C₁₁H₁₀N₄O₃S₂ (space group P1̄, No. 2) by ML-r2SCAN meta-GGA -> ion-clamped dielectric constant 3.23
BaZnSnSe₄ (space group P4/nbm, No. 125) by ML-HSE06 hybrid DFT -> ion-clamped dielectric constant 5.63
Sc₅Nb₃Pb₆SO₂₀ (space group Fm3̄m, No. 225) by ML-HSE06 hybrid DFT -> ion-clamped dielectric constant 5.80
Fr₂NiO₂ (space group I4/mmm, No. 139) by ML-HSE06 hybrid DFT -> ion-clamped dielectric constant 3.17
AgMgPO₄ (space group Pnma, No. 62) by ML-r2SCAN meta-GGA -> ion-clamped dielectric constant 3.12
Sr₄HfO₆ (space group Cm, No. 8) by ML-r2SCAN meta-GGA -> ion-clamped dielectric constant 3.65
AgCa₂GaS₄ (space group Pmn2₁, No. 31) by ML-r2SCAN meta-GGA -> ion-clamped dielectric constant 4.77
Zn₂Ga₁₇AgTe₁₀S₁₀ (space group I4̄m2, No. 119) by ML-r2SCANh -> ion-clamped dielectric constant 7.48
BaCa4Te5 (space group C2/m) by ML-r2SCAN and r2SCAN+rVV10 -> ion-clamped dielectric constant 5.79
MnTiV₂O₆ (space group P1, No. 1) by ML-HSE06 hybrid DFT -> ion-clamped dielectric constant 5.64
K₂Li₂Mn₃S₅ (space group P222₁, No. 17) by ML-r2SCAN meta-GGA -> ion-clamped dielectric constant 4.32
LiPbGaF₆ (space group P3̄1c, No. 163) by ML-r2SCAN meta-GGA -> r2SCAN electronic dielectric constant 2.50
Ca₂BiSbO₆ (space group P2₁/m, No. 11) by ML-HSE06 hybrid DFT -> ion-clamped dielectric constant 4.44
Ge₄Te₁₀Au₂O (space group R3̄, No. 148) by ML-r2SCAN and r2SCAN+rVV10 -> ion-clamped dielectric constant 14.4
BaLaMgNbO6 (space group P1) by ML-HSE06 hybrid DFT -> ion-clamped dielectric constant 4.24
SrMnCd₆Fe₂O₁₂ (space group Fm3̄m, No. 225) by ML-HSE06 hybrid DFT -> ion-clamped dielectric constant 5.09